{"compound": "Zn3Li6As4S12", "space_group": "R3", "method": "ML-DFT-r2SCAN", "remark": "without LO-TO splitting", "highest-frequency Γ mode without LO–TO splitting [cm⁻¹]": 423}
{"compound": "CuGa2In2SbTe8", "space_group": "P1", "method": "ML-DFT-r2SCAN", "remark": "without LO-TO splitting", "highest-frequency Γ mode without LO–TO splitting [cm⁻¹]": 210}
{"compound": "IrAg2F8", "space_group": "C2/m", "method": "ML-r2SCAN+rVV10", "remark": "without LO-TO splitting", "highest-frequency Γ mode without LO–TO splitting [cm⁻¹]": 640}
{"compound": "mercury dibromide", "space_group": "Pna2_1", "method": "ML-r2SCAN+rVV10", "remark": "without LO-TO splitting", "highest-frequency Γ mode without LO–TO splitting [cm⁻¹]": 202}
{"compound": "LiRb3F4", "space_group": "R-3c", "method": "ML-DFT-r2SCAN", "remark": "without LO-TO splitting", "highest-frequency Γ mode without LO–TO splitting [cm⁻¹]": 480}
{"compound": "RuGeO3", "space_group": "C2/c", "method": "ML-r2SCANh", "remark": "without LO-TO splitting", "highest-frequency Γ mode without LO–TO splitting [cm⁻¹]": 821}
{"compound": "copper(II) niobate", "space_group": "C2/m", "method": "ML-DFT-r2SCAN", "remark": "without LO-TO splitting", "highest-frequency Γ mode without LO–TO splitting [cm⁻¹]": 856}
{"compound": "Zr6Th2SrN9", "space_group": "C2/m", "method": "ML-DFT-r2SCAN", "remark": "without LO-TO splitting", "highest-frequency Γ mode without LO–TO splitting [cm⁻¹]": 570}
{"compound": "NbTiYO6", "space_group": "Cm", "method": "ML-r2SCANh", "remark": "without LO-TO splitting", "highest-frequency Γ mode without LO–TO splitting [cm⁻¹]": 836}
{"compound": "InMg4PSe4", "space_group": "Cmc2_1", "method": "ML-r2SCAN+rVV10", "remark": "without LO-TO splitting", "highest-frequency Γ mode without LO–TO splitting [cm⁻¹]": 359}
{"compound": "Li7CuSi3Ni3O14", "space_group": "C2/m", "method": "ML-r2SCAN+U", "remark": "without LO-TO splitting", "highest-frequency Γ mode without LO–TO splitting [cm⁻¹]": 901}
{"compound": "AuRuB4", "space_group": "Pbam", "method": "ML-DFT-r2SCAN", "remark": "without LO-TO splitting", "highest-frequency Γ mode without LO–TO splitting [cm⁻¹]": 912}
{"compound": "LaTl2P2S7", "space_group": "C2/m", "method": "ML-r2SCANh", "remark": "without LO-TO splitting", "highest-frequency Γ mode without LO–TO splitting [cm⁻¹]": 612}
{"compound": "digallium trisulfide", "space_group": "P2_1/m", "method": "ML-r2SCAN+rVV10", "remark": "without LO-TO splitting", "highest-frequency Γ mode without LO–TO splitting [cm⁻¹]": 434}
{"compound": "Rb3SeO3F3", "space_group": "R3", "method": "ML-DFT-r2SCAN", "remark": "without LO-TO splitting", "highest-frequency Γ mode without LO–TO splitting [cm⁻¹]": 815}
{"compound": "Cu2GeSiTeS3", "space_group": "Cm", "method": "ML-DFT-r2SCAN", "remark": "without LO-TO splitting", "highest-frequency Γ mode without LO–TO splitting [cm⁻¹]": 475}
{"compound": "Cr3AlZn2O8", "space_group": "R-3m", "method": "ML-DFT-r2SCAN", "remark": "without LO-TO splitting", "highest-frequency Γ mode without LO–TO splitting [cm⁻¹]": 709}
{"compound": "Ag3Er2RbS5", "space_group": "C2", "method": "ML-DFT-r2SCAN", "remark": "without LO-TO splitting", "highest-frequency Γ mode without LO–TO splitting [cm⁻¹]": 316}
{"compound": "Tl2SiS3", "space_group": "P-1", "method": "ML-r2SCAN+rVV10", "remark": "without LO-TO splitting", "highest-frequency Γ mode without LO–TO splitting [cm⁻¹]": 562}
{"compound": "Tl3TeS2", "space_group": "P-3m1", "method": "ML-r2SCAN+rVV10", "remark": "without LO-TO splitting", "highest-frequency Γ mode without LO–TO splitting [cm⁻¹]": 238}
{"compound": "SnNiMgO4", "space_group": "Imma", "method": "ML-r2SCAN+U", "remark": "without LO-TO splitting", "highest-frequency Γ mode without LO–TO splitting [cm⁻¹]": 666}
{"compound": "Mo2Sn3Hf3O18", "space_group": "P-1", "method": "ML-DFT-r2SCAN", "remark": "without LO-TO splitting", "highest-frequency Γ mode without LO–TO splitting [cm⁻¹]": 875}
{"compound": "Sn2ZnMgSb4", "space_group": "P4mm", "method": "ML-r2SCAN+rVV10", "remark": "without LO-TO splitting", "highest-frequency Γ mode without LO–TO splitting [cm⁻¹]": 260}
{"compound": "PdZnCu2O4", "space_group": "Cmmm", "method": "ML-r2SCAN+U", "remark": "without LO-TO splitting", "highest-frequency Γ mode without LO–TO splitting [cm⁻¹]": 691}
{"compound": "double perovskite IrNd2NaO6", "method": "ML-DFT-r2SCAN", "remark": "without LO-TO splitting", "highest-frequency Γ mode without LO–TO splitting [cm⁻¹]": 683}
{"compound": "MgCaOS", "space_group": "Cmc2_1", "method": "ML-DFT-r2SCAN", "remark": "without LO-TO splitting", "highest-frequency Γ mode without LO–TO splitting [cm⁻¹]": 575}
{"compound": "Cr3In2O12", "space_group": "R-3", "method": "ML-r2SCAN+U", "remark": "without LO-TO splitting", "highest-frequency Γ mode without LO–TO splitting [cm⁻¹]": 1041}
{"compound": "Fe2Ti7Mg2P6O33", "space_group": "R3c", "method": "ML-r2SCAN+U", "remark": "without LO-TO splitting", "highest-frequency Γ mode without LO–TO splitting [cm⁻¹]": 1142}
{"compound": "Co2Si4Ni3BiO16", "space_group": "C2", "method": "ML-PBEsol+U", "remark": "without LO-TO splitting", "highest-frequency Γ mode without LO–TO splitting [cm⁻¹]": 988}
{"compound": "Co3Fe10Zn4V3", "space_group": "R3m", "method": "ML-DFT-r2SCAN", "remark": "without LO-TO splitting", "highest-frequency Γ mode without LO–TO splitting [cm⁻¹]": 324}
{"compound": "NbCaI4", "space_group": "P-1", "method": "ML-DFT-r2SCAN", "remark": "without LO-TO splitting", "highest-frequency Γ mode without LO–TO splitting [cm⁻¹]": 232}
{"compound": "SnCdK2OSeS2", "space_group": "Cm", "method": "ML-r2SCANh", "remark": "without LO-TO splitting", "highest-frequency Γ mode without LO–TO splitting [cm⁻¹]": 635}